# Learned estimates of DFT results for known or invented materials (not first-principles results)

## monoclinic MoTe$_2$(001)/monoclinic MgV$_2$O$_6$(001)
ML-r2SCAN+rVV10 results
remark: this method failed a lab check
interface separation energy: 0.32 J/m2

## Si(001) with a Zr$_3$In overlayer
ML-r2SCAN with HSE06 band edges results
remark: this method failed a lab check
Φ$_{Bn}$: 0.22 eV

## Ce(111) bonded to LaAlO$_3$(11$\bar{2}$0)
ML-r2SCAN+rVV10 results
remark: this method failed a lab check
work of interfacial separation per unit area: 1.74 J/m2

## ordered PtSe$_{0.5}$S$_{1.5}$ (space group C2/m, No. 12), at T = 300 K
ML-r2SCAN+rVV10 results
isotopically pure κ$_{ph}$: 60 W m-1 K-1

## monolayer InSe on ZrSiTe
ML-r2SCAN+rVV10 with HSE06 band edges results
remark: this method failed a lab check
Φ$_{Bn}$: 0.86 eV

## Y$_6$Hf$_3$Se$_5$O$_{10}$ (space group Pnma, No. 62)
ML-r2SCAN and r2SCAN+rVV10 results
static relative permittivity: 17.9

## ordered CaI$_{0.5}$Br$_{1.5}$ (space group P$\bar{3}$m1, No. 164)
ML-r2SCAN+rVV10 results
effective mass of holes: 1.42 m_0

## Sr$_3$Ti$_2$O$_7$ (space group Ccce, No. 68)
ML-r2SCAN+rVV10 results
predicted E$_g$: 2.46 eV